Surrogate-model predictions

Formula & Theory & Remark & Work of separation [J/m²] \\
\hline
Sb(0001) on LiCl(110) (rock salt structure) & estimated r²SCAN+rVV10 & this method failed a lab check: a work of adhesion's change between two substrates & 0.24 \\
film of cubic TiTc(100) on cubic TaC(100) & estimated r²SCAN+rVV10 & - & 5.84 \\
film of monoclinic NbAs2(20-1) on rhombohedral AlF3(11-20) & estimated r²SCAN+rVV10 & this method failed a lab check: work of separation & 0.37 \\
film of cubic LaRh2(111) on monoclinic CuNbO3(021) & estimated r²SCAN+rVV10 & this method failed a lab check: work of separation & 2.03 \\
film of cubic Au(100) on tetragonal CoPt(001) & estimated r²SCAN+rVV10 & - & 3.52 \\
film of orthorhombic BiGaO3(100) on rhombohedral Ga2O3(01-12) & estimated r²SCAN+rVV10 & - & 1.66 \\
film of hexagonal Cd(10-10) on cubic NaI(100) & estimated r²SCAN+rVV10 & this method failed a lab check: work of separation & 0.27 \\
film of hexagonal SrPd5(10-10) on tetragonal MnF2(110) & estimated r²SCAN+rVV10 & this method failed a lab check: work of separation & 1.13 \\
R-3m CaCN2(01-12) on Pnma NaMgF3(010) & estimated r²SCAN+rVV10 & - & 0.87 \\
TiN(001) on Ni2Si(100) & estimated r²SCAN+rVV10 & this method has passed no lab check, and failed one on pairs that react & 2.08 \\
film of rhombohedral Mo3Te4(10-11) on cubic SrCl2(110) & estimated r²SCAN+rVV10 & this method failed a lab check: work of separation & 0.41 \\
film of orthorhombic Ir2Si(001) on trigonal HfTe2(0001) & estimated r²SCAN+rVV10 & - & 0.96 \\